Machine-learning estimates, not calculations

- WP2(010) (Cmc21)/CaMoO4(101) (I41/a): estimated r2SCAN+rVV10 (remark: this method failed a lab check: work of separation) work of separation (WoS) 0.6 J/m²
- Cmcm TaB(010) on Pm-3m KTaO3(110): estimated r2SCAN+rVV10 (remark: this method failed a lab check: work of separation) work of separation (WoS) 2.5 J/m²
- Sc(0001) on InTaO4(010) (wolframite structure): estimated r2SCAN+rVV10 (remark: this method failed a lab check: a work of adhesion's change between two substrates) interfacial cleavage energy 3.4 J/m²
- Sb(01-15) (R-3m)/Ta(111) (Im-3m): estimated r2SCAN+rVV10 work of separation (WoS) 3.4 J/m²
- Tm(0001) (P63/mmc)/MoP2(010) (Cmc21): estimated r2SCAN+rVV10 work of separation (WoS) 3.5 J/m²
- Mo2GaC(0001) (P63/mmc)/ZnP2(001) (P43212): estimated r2SCAN+rVV10 (remark: this method failed a lab check: work of separation) work of separation (WoS) 2.8 J/m²
- V3Sn(111) (Pm-3n)/Rb2PbCl6(111) (Fm-3m): estimated r2SCAN+rVV10 (remark: this method failed a lab check: work of separation) work of separation (WoS) 2.6 J/m²
- Zr(0001)/TaSi2(11−21) interface: estimated r2SCAN+rVV10 (remark: this method has passed no lab check, and failed one on pairs that react) interfacial cleavage energy 4.1 J/m²
- P4/mcc NbTe4(110) on I4/mmm Ca4Bi2O(001): estimated r2SCAN+rVV10 (remark: this method failed a lab check: work of separation) work of separation (WoS) 0.5 J/m²
- AlB2(0001) (P6/mmm)/NdPt2(110) (Fd-3m): estimated r2SCAN+rVV10 work of separation (WoS) 3.6 J/m²
- R-3m KLuS2(10-11) on P42/mnm MgF2(100): estimated r2SCAN+rVV10 work of separation (WoS) 0.4 J/m²
- Fm-3m Co(111) on P-3m1 PdTe2(0001): estimated r2SCAN+rVV10 work of separation (WoS) 2 J/m²
- P21/c LaTaO4(100) on P42/mnm SnO2(100): estimated r2SCAN+rVV10 work of separation (WoS) 0.9 J/m²
- SnF3(100) (Fm-3m)/RuSb2(010) (Pnnm): estimated r2SCAN+rVV10 work of separation (WoS) 0.6 J/m²
- CoSi2(110) (Fm-3m)/TiO2(101) (I41/amd): estimated r2SCAN+rVV10 (remark: this method failed a lab check: work of separation) work of separation (WoS) 1 J/m²
- ZrRh3(111) (Pm-3m)/Ge(100) (Fd-3m): estimated r2SCAN+rVV10 (remark: this method failed a lab check: work of separation) work of separation (WoS) 3 J/m²
- PtAl(100) (P213)/PbSe(100) (Fm-3m): estimated r2SCAN+rVV10 (remark: this method failed a lab check: work of separation) work of separation (WoS) 1.1 J/m²
- V(111) (Im-3m)/B(01-12) (R-3m): estimated r2SCAN+rVV10 (remark: this method failed a lab check: work of separation) work of separation (WoS) 5.5 J/m²
- C2/m Al2O3(100) on Pnma LaYO3(100): estimated r2SCAN+rVV10 work of separation (WoS) 1.3 J/m²
- K(100) (Im-3m)/YRh2(100) (Fd-3m): estimated r2SCAN+rVV10 work of separation (WoS) 1.3 J/m²
- PaIr3(110) (Pm-3m)/ZnGa2O4(100) (Fd-3m): estimated r2SCAN+rVV10 (remark: this method failed a lab check: work of separation) work of separation (WoS) 3.8 J/m²
- Pm-3m VRh3(110) on Pm-3m PrHg(111): estimated r2SCAN+rVV10 work of separation (WoS) 3.6 J/m²
- P-6m2 MoP(10-11) on P-6m2 GaSe(0001): estimated r2SCAN+rVV10 (remark: this method failed a lab check: work of separation) work of separation (WoS) 0.7 J/m²
- Ta4AlC3(0001) (P63/mmc)/CdSe(0001)A (P63mc): estimated r2SCAN+rVV10 (remark: this method failed a lab check: work of separation) work of separation (WoS) 2.7 J/m²